Machine-learning estimates, not calculations

ML-r²SCAN+rVV10 predicts that the cubic LaSn3(111)/cubic K2PdCl6(111) interface (remark: this method failed a lab check: work of separation) has a work of separation of 1.14 J/m^2. ML-r²SCAN+rVV10 gives a film of Pb(111) on BeAl2O4(100) (olivine structure) (remark: this method failed a lab check: a work of adhesion's change between two substrates) a work of separation of 0.84 J/m^2. ML-r²SCAN+rVV10 predicts that Sc(0001) on MoB(110) (α-MoB structure) (remark: this method has passed no lab check, and failed one on pairs that react) has a work of separation of 4.04 J/m^2. ML-r²SCAN+rVV10 gives the tetragonal VNi3(001)/monoclinic TaSe3(001) interface a work of separation of 2.17 J/m^2. ML-r²SCAN+rVV10 predicts that the hexagonal WN(0001)/fcc Ni(111) interface has a work of separation of 5.53 J/m^2. ML-r²SCAN+rVV10 predicts that the cubic CdSe(110)/cubic Mg3NF3(100) interface has a work of separation of 0.47 J/m^2. ML-r²SCAN+rVV10 predicts that the hexagonal Ru(0001)/orthorhombic Ag2GeO3(010) interface (remark: this method failed a lab check: work of separation) has a work of separation of 2.17 J/m^2. ML-r²SCAN+rVV10 gives the half-Heusler ThNiSn(110)/orthorhombic PbBr2(101) interface a work of separation of 1.27 J/m^2. ML-r²SCAN+rVV10 gives the fcc Ac(100)/perovskite Ti3AlC(100) interface a work of separation of 2.2 J/m^2. ML-r²SCAN+rVV10 gives the fluorite-type NiSi2(111)/cubic Pd3Sn(111) interface a work of separation of 2.68 J/m^2. ML-r²SCAN+rVV10 gives the cubic V3Ge(110)/cubic BAs(110) interface (remark: this method failed a lab check: work of separation) a work of separation of 4.24 J/m^2. ML-r²SCAN+rVV10 predicts that the hexagonal ZrB2(10-11)/TiSi2-type RuAl2(001) interface (remark: this method failed a lab check: work of separation) has a work of separation of 3.37 J/m^2. ML-r²SCAN+rVV10 gives the bcc W(111)/B2 ErMg(111) interface a work of separation of 3.62 J/m^2. ML-r²SCAN+rVV10 predicts that the hexagonal Nb2GaC(0001)/orthorhombic RbO(011) interface (remark: this method failed a lab check: work of separation) has a work of separation of 0.49 J/m^2. ML-r²SCAN+rVV10 predicts that the CsCl-type TbZn(111)/rock-salt PaN(100) interface has a work of separation of 2.31 J/m^2. ML-r²SCAN+rVV10 gives the cubic CsF(100)/cubic AgSbF6(100) interface a work of separation of 0.65 J/m^2. ML-r²SCAN+rVV10 gives the L12 HfIr3(111)/fcc Cu(111) interface a work of separation of 3.93 J/m^2. ML-r²SCAN+rVV10 predicts that P63/mmc Lu(10-10) on Cmcm TiSi2(010) has a work of separation of 3.61 J/m^2. ML-r²SCAN+rVV10 predicts that the rhombohedral LaCuO3(10-14)/tetragonal TiGa3(112) interface has a work of separation of 3.06 J/m^2. ML-r²SCAN+rVV10 predicts that the orthorhombic Cr3C2(101)/tetragonal ZnCN2(110) interface (remark: this method failed a lab check: work of separation) has a work of separation of 1.29 J/m^2. ML-r²SCAN+rVV10 predicts that the hexagonal Mn5Ge3(10-10)/cubic NaBr(110) interface (remark: this method failed a lab check: work of separation) has a work of separation of 0.5 J/m^2. ML-r²SCAN+rVV10 predicts that the α-Pt2Si(100)/bcc Nb(110) interface has a work of separation of 4.16 J/m^2. ML-r²SCAN+rVV10 predicts that the hexagonal Hf(10-10)/tetragonal Ir3Si(001) interface has a work of separation of 6.02 J/m^2. ML-r²SCAN+rVV10 predicts that Pbam Ti9Se2(010) on Pm-3m NiAl(110) has a work of separation of 2.36 J/m^2.